Approximate values from a learned model for known or invented materials (not calculations):

Formula; Symmetry; Case; Functional; Formation energy [eV]
BiCsSiS₄; P2₁/c; neutral vacant S site (Va_S), sulfur-rich environment; ML-r2SCAN+rVV10; 2.1